ML-r2SCAN0 gives ScAlIrO6 (C2/m) an electronic permittivity of 6.47.